Machine-learning estimates, not calculations

compound; theory; remark; work of separation [J/m²]
Cr2AlC(0001) [P6_3/mmc] with a NdS(100) [Fm-3m] overlayer; estimated r2SCAN+rVV10; -; 2.37
P-3m1 CaO2H2(0001) on Fm-3m Li2O(111); estimated r2SCAN+rVV10; -; 0.5
Tm(0001) [P6_3/mmc] with an YSi2(11-20) [P6/mmm] overlayer; estimated r2SCAN+rVV10; -; 2.55
I41/amd Mo2N(001) on F-43m InP(110); estimated r2SCAN+rVV10; this method failed a lab check: work of separation; 2.09
Fd-3m ZnAl2S4(110) on Pmmn CrSBr(001); estimated r2SCAN+rVV10; -; 0.2
P63/mmc Ti2GaN(0001) on Fd-3m YPt2(111); estimated r2SCAN+rVV10; -; 4.83
Cmcm TaB(010) on F-43m GaSb(110); estimated r2SCAN+rVV10; this method failed a lab check: work of separation; 3.21
CrB(111) [Cmcm] with a Hf5Si3(10-10) [P6_3/mcm] overlayer; estimated r2SCAN+rVV10; -; 4.29
Pd(001) coating on rock salt-type TaN(001); estimated r2SCAN+rVV10; this method has passed no lab check, and failed one on pairs that react; 3.73
Fm-3m Pb(110) on Pnma SrSnO3(001); estimated r2SCAN+rVV10; this method failed a lab check: work of separation; 0.8
CuAlS2(110) [I-42d] with a LaNi2(110) [Fd-3m] overlayer; estimated r2SCAN+rVV10; this method failed a lab check: work of separation; 2.16
RuGa2(001) [Fddd] with a WSi2(110) [I4/mmm] overlayer; estimated r2SCAN+rVV10; this method failed a lab check: work of separation; 4.49
Ca2V2O7(001) [P-1] with a Pt(100) [Fm-3m] overlayer; estimated r2SCAN+rVV10; this method failed a lab check: work of separation; 1.01
CuAu3(100) [Pm-3m] with a Mg(10-11) [P6_3/mmc] overlayer; estimated r2SCAN+rVV10; -; 2.81
GeS(100) [Pnma] with a LaTe(100) [Fm-3m] overlayer; estimated r2SCAN+rVV10; this method failed a lab check: work of separation; 0.9
TiN(001) coating on MoO2(−101); estimated r2SCAN+rVV10; this method has passed no lab check, and failed one on pairs that react; 2.02
BaGeO3(001) [P2_12_12_1] with a LaBi(100) [Fm-3m] overlayer; estimated r2SCAN+rVV10; this method failed a lab check: work of separation; 0.93
Pna21 MgGeN2(100) on R-3m CsICl2(11-20); estimated r2SCAN+rVV10; -; 0.75
NbN(100) [Fm-3m] with a V3Sn(100) [Pm-3n] overlayer; estimated r2SCAN+rVV10; -; 3.15
Zr(0001) coating on LaScO3(001); estimated r2SCAN+rVV10; this method failed a lab check: a work of adhesion's change between two substrates; 2.14
SrGeO3(10-1) [C2/c] with a Tm2O2S(0001) [P-3m1] overlayer; estimated r2SCAN+rVV10; -; 0.79
IrGe4(10-11) [P3_121] with a W(100) [Im-3m] overlayer; estimated r2SCAN+rVV10; -; 4.12
Fm-3m Pt(100) on Pm-3m BaSnO3(110); estimated r2SCAN+rVV10; this method failed a lab check: work of separation; 1.87
GaAs(100) [F-43m] with a Fe(100) [Im-3m] overlayer; estimated r2SCAN+rVV10; this method failed a lab check: work of separation; 2.6
ZrSe2(0001) [P-3m1] with an Ac(111) [Fm-3m] overlayer; estimated r2SCAN+rVV10; this method failed a lab check: work of separation; 1.69
ZrGe2(010) [Cmcm] with a TaAs2(20-1) [C2/m] overlayer; estimated r2SCAN+rVV10; -; 2.4
Fm-3m Pd(100) on I4/mcm Ir3Si(101); estimated r2SCAN+rVV10; -; 4.24
P42/mnm MoO2(001) on Immm LiC(101); estimated r2SCAN+rVV10; this method failed a lab check: work of separation; 1.08
Pb(001) coating on IrO2(101); estimated r2SCAN+rVV10; this method has passed no lab check, and failed one on pairs that react; 1.74
Ca3V2O8(11-2) [C2/m] with a MgAl2O4(111) [Fd-3m] overlayer; estimated r2SCAN+rVV10; -; 2.07
Pd(111) on Y-ended YB2(11−21) (aluminium diboride structure); estimated r2SCAN+rVV10; this method has passed no lab check, and failed one on pairs that react; 3.3
Cmc21 K2Se3(110) on F-43m ZnS(111)B; estimated r2SCAN+rVV10; -; 0.76